# Approximate values from a learned model (not calculations)

| compound | symmetry | method | remark | result |
|---|---|---|---|---|
| MnGa2TeS3 | P1 | ML-r²SCAN+rVV10 | - | mh* 1.81 mₑ |
| Ca5Ag3 on Si(110), with segregated Ge | - | ML-DFT-r2SCAN | - | interfacial energy γ -0.03 J m⁻² |
| monolayer phosphorene on a Sb(01-12) electrode | - | ML-r²SCAN+rVV10 with HSE06 band edges | this method failed a lab check | electron barrier height 0.50 eV |
| RhIr5Al6 intermetallic | Cmmm | ML-DFT-r2SCAN | - | ħω_p 4.37 eV |